formula; symmetry; case; functional; remark; result
Y5TiTe4Pd5Se8; I4/m; -; ML-r²SCAN; -; SOC-corrected cohesive energy 4.5 eV atom⁻¹
I-42d MgGeAs2 (110)/Pm-3m BaSnO3 (100); -; -; ML-r2SCAN+rVV10 with HSE06 band edges; -; CBO (MgGeAs2 relative to BaSnO3) 1.6 eV
BaBi2Al4O12; I4/m; -; ML-r²SCAN; -; valence-band density-of-states effective mass 4 mₑ
Ni3Fe4(AsO4)6; P-1; -; ML-r2SCAN+U; -; elastic tensor component C12 83 GPa
BaAlZn; I4/mmm; -; ML-r²SCAN; -; bulk-to-shear modulus ratio 1.7
ScSbS3; R3m; -; ML-HSE; -; refr. index 3.0
ScCo7; P4/mmm; -; ML-r²SCAN; -; interband part of Im ε(ω) at a photon energy of 5 eV 6.3
ZnSi4N6; P2_1; -; ML-r2SCAN+rVV10; -; electron effective mass me* along the c direction 0.4 mₑ
Sc8CoP3Te4; R-3m; -; ML-r²SCAN; -; SOC-corrected formation energy -1.3 eV atom⁻¹
Pr2CdO2Te2; P42/nmc; -; ML-r2SCAN shifted to the HSE06 gap; 4f levels left out; predicted E_onset − Eg 0.14 eV
BaGe6TeN8; Imm2; F substituting for Te, at the allowed chemical potentials that minimize its formation energy; ML-r2SCAN with HSE06 band edges; further charges may be stable; ΔEf(q = -1) with the Fermi energy at the VBM 3.4 eV
Ta12MoSn3; Pmmm; -; ML-r²SCAN; -; predicted Eg^SOC 0.0 eV
a-Ga0.53In0.22Mg0.18Ta0.07O1.48; -; -; ML-r2SCAN+rVV10; a learned potential made the glass; average cation coordination number 4.9
Cu2Ti4O9F2; P2_1/c; -; ML-r²SCAN; -; summed IR intensity ΣI_IR 25865 km/mol
ZrTaB4; I-4m2; -; ML-r²SCAN; -; interband part of Im ε(ω) at a photon energy of 5 eV 10
Zr2S; P6_3/mmc; -; ML-r²SCAN; -; interband part of Im ε(ω) at a photon energy of 5 eV 9
ErFe18Pt4Au2; R3m; -; ML-r²SCAN; -; SOC-corrected cohesive energy 4.7 eV atom⁻¹
a-Ag0.08Sb0.92; -; -; ML-r2SCAN+rVV10; a learned potential made the glass; mean coordination number 4
ordered K1.5Na0.5LiAlF6; C2/m; -; ML-r²SCAN; -; highest polar longitudinal optical phonon frequency 721 1/cm
film of Cmcm ZrSi (010) on R-3m LiRhO2 (10-14), coincidence cell 2; -; -; ML-r2SCAN+rVV10; -; interfacial dipole 0.6 eV
SrCo7Bi2P2; C2/m; -; ML-r²SCAN; -; daylight transmission at 10 nm thickness 24 %
Co6ZnGe; P-6m2; -; ML-optB86b-vdW; -; DOS(EF) 1.0 per eV per atom
ZrTe; P6_3/mmc; -; ML-r²SCAN; -; solar absorptance of an opaque sample 47 %
Pd3Cu7; C2/m; -; ML-r²SCAN; -; solar absorptance of an opaque sample 32 %
Y3HfO8; R-3; -; ML-r²SCAN; -; K 156 GPa
NaIr(HPO4)2; P21212; -; ML-r2SCAN+U; -; ΔE to next CB (same spin) 0.0 eV
Y3Ni2Si2; Immm; -; ML-r²SCAN; -; interband part of Im ε(ω) at a photon energy of 0.5 eV 54
film of P6_3/mmc Ti2AlC (0001) on I4/mcm Hf2Si (001), coincidence cell 2; -; -; ML-r2SCAN+rVV10; -; contact potential Vc 0.3 eV
FrAgF6; R-3m; -; ML-r2SCAN shifted to the HSE06 gap; -; ideal solar cell efficiency η (thickness L = 0.5 μm, direct absorption) 1 %
Bi3Pt3O11; Pn-3; -; ML-r²SCAN; -; magnetic moment per atom 0.00 μ_B/atom
La2Ga3Ge; Pmma; -; ML-r²SCAN; -; plasma frequency along the direction where it is lowest 2.9 eV
AlPdGa; P-6; -; ML-r²SCAN; -; electrical resistivity times electron MFP 17 ×10⁻¹⁶ Ω m²